Estimates from a network trained on simulations (not first-principles results).

## Ca2OTe in P4/nmm, (001) surface
ML-r2SCAN+rVV10 results
VBM depth below vacuum: 4.7 eV

## Zn0.875Cd0.0625Mg0.0625S/Ge heterostructure (substrate: GaAs(001))
ML-HSE06 with spin–orbit coupling results
remark: this method failed a lab check
conduction band offset (Ge relative to Zn0.875Cd0.0625Mg0.0625S): -0.1 eV

## CaFeSbO5 in C2/c
ML-r2SCAN+U and HSE06 results
static dielectric constant ε0: 14

## UCoNi3Pt4W in P3m1, (0001) surface
ML-r2SCAN meta-GGA results
vacuum work function: 4.9 eV

## Al0.8125Ga0.1875P/Al0.8125Ga0.1875As on GaAs0.1875P0.8125(001)
ML-HSE06 with spin–orbit coupling results
remark: this method failed a lab check
valence band offset (Al0.8125Ga0.1875P relative to Al0.8125Ga0.1875As): -0.7 eV

## Sb2SSe2 in R3m
ML-r2SCAN and r2SCAN+rVV10 results
optical permittivity ε_opt: 21

## Al4TiO8 in C2/m, Si_{Al}
ML-HSE06 hybrid DFT results
remark: further charges may be stable
(+/0) donor level above the valence band: 3.4 eV

## RbNaCrSe2 in P21/m
ML-HSE06 hybrid DFT results
optical permittivity ε_opt: 4.4